Crystal  Symmetry  Functional  ΔHf [eV/atom]
Y₁₀H₁₆O₃  P2₁, No. 4  ML-r2SCAN+rVV10  -1.27
Ti₂Al₅B₄  Pbam, No. 55  ML-r2SCAN meta-GGA  -0.42
Ni₃ScSe₈  R3̄m, No. 166  ML-r2SCAN+rVV10  -0.57
Hf₂Pt₃Cu  P4mm, No. 99  ML-r2SCAN meta-GGA  -0.99
FeCoGeO₃  P4̄3m, No. 215  ML-r2SCAN meta-GGA  -1.18
PaO₂Br  Cmcm, No. 63  ML-r2SCAN+rVV10  -3.23
Sr2Th2Al3GaO12  P-1  ML-r2SCAN meta-GGA  -3.40
gamma-brass Ag₅Cd₈  -  ML-r2SCAN meta-GGA  -0.04